{"compound": "non-crystalline Hf0.78Si0.22OxNy (N/(N+O) = 0.2)", "method": "ML-r2SCAN+rVV10", "remark": "a learned potential made the glass", "average coordination number of the cations": 5.69}
{"compound": "InLaSnY", "space_group": "Amm2", "method": "ML-r2SCAN+D4", "V/N [Å3/atom]": 30.1}
{"compound": "SSeY", "space_group": "P21/c", "method": "ML-DFT (r2SCAN)", "predicted lowest direct bandgap [eV]": 1.37}
{"compound": "Cs2FrNbS4", "space_group": "P21", "method": "ML-r2SCAN+rVV10 shifted to the HSE06 gap", "direct optical absorption onset E_onset at 1 μm⁻¹ [eV]": 3.53}
{"compound": "LaPtZn2", "space_group": "Cmcm", "method": "ML-DFT (r2SCAN)", "vt [km/s]": 1.61}
{"compound": "CrGeKSe4", "space_group": "Pm", "method": "ML-r2SCAN+rVV10 shifted to the HSE06 gap", "direct optical absorption onset E_onset at 1 μm⁻¹ [eV]": 1.71}
{"compound": "P2Sc3Te", "space_group": "Immm", "method": "ML-r2SCAN+rVV10", "L*": 65.9}
{"compound": "Pt4Ru3Y10", "space_group": "I4/mmm", "method": "ML-DFT (r2SCAN)", "ρ0 × λ [×10⁻¹⁶ Ω m²]": 25.5}
{"compound": "tetragonal copper indium sulfide (101) grown on tetragonal copper indium diselenide (110)", "method": "ML-r2SCAN+rVV10 with HSE06 band edges", "conduction band discontinuity ΔEc (positive if higher in CuInS2) [eV]": 0.32}
{"compound": "BaCa9O36Sr2Ti12", "space_group": "Pm", "method": "ML-DFT (r2SCAN)", "predicted aV (lowest direct gap) [eV]": -1.35}
{"compound": "Ni5Pd3", "space_group": "Cmmm", "method": "ML-DFT (r2SCAN)", "density of states at the Fermi level [per eV per atom]": 1.21}
{"compound": "NbAu8Al2", "space_group": "C2/m", "method": "ML-DFT (r2SCAN)", "interband ε2 at 3 eV": 13.2}
{"compound": "O5V2", "space_group": "P41212", "method": "ML-DFT (r2SCAN)", "polaron binding energy for electrons [meV]": 253}
{"compound": "Hf6RhSb2", "space_group": "P-62m", "method": "ML-DFT (r2SCAN)", "longitudinal speed of sound [km/s]": 4.32}
{"compound": "BiCrRuO6", "space_group": "Cmm2", "method": "ML-r2SCAN+U", "predicted bandgap volume deformation potential αV [eV]": 1.20}
{"compound": "F4KReSe2Tl", "space_group": "P-1", "method": "ML-r2SCAN shifted to the HSE06 gap", "n(0)": 2.16}
{"compound": "CaMgO8Si2Sr2", "space_group": "P-3m1", "method": "ML-DFT (r2SCAN)", "m* of holes parallel to the (001) plane [m_e]": 4.4}
{"compound": "Ca3Ge2Mg6Sn4Zn6", "space_group": "Pm", "method": "ML-DFT (r2SCAN)", "R at λ = 450 nm [%]": 62.1}
{"compound": "Hf4In8SnBiP2", "space_group": "R-3m", "method": "ML-DFT (r2SCAN)", "interband ε2 at 2 eV": 27.0}
{"compound": "Fe2NiPd7SnTi", "space_group": "Cmc21", "method": "ML-DFT (r2SCAN)", "stiffness matrix element C11 [GPa]": 244}
{"compound": "AuGaIrNi", "space_group": "Pmmm", "method": "ML-DFT (r2SCAN)", "stiffness matrix element C11 [GPa]": 283}
{"compound": "Au3O6Rh", "space_group": "P21", "method": "ML-r2SCAN shifted to the HSE06 gap", "long-wavelength birefringence": 0.47}
{"compound": "U2IrO6", "space_group": "P-3m1", "method": "ML-hybrid DFT (HSE06)", "predicted lowest direct bandgap [eV]": 1.74}
{"compound": "La3Pd2Sn4", "space_group": "C2/m", "method": "ML-DFT (r2SCAN)", "interband ε2 at 1 eV": 24.4}